Estimates for ideal, clean interfaces

TiW(110) [bcc (110)]/Nb3Au(110)
functional: ML-estimated r2SCAN+rVV10
interface separation energy: 4.71 J/m2